Properties predicted by machine learning for possibly hypothetical materials.

formula	theory	remark	electron Schottky barrier [eV]
δ-ZnCl<sub>2</sub>(010) contacted by tetragonal Nb<sub>4</sub>O<sub>5</sub>(201)	ML-r2SCAN+rVV10 with HSE06 band edges	this method failed a lab check	1.41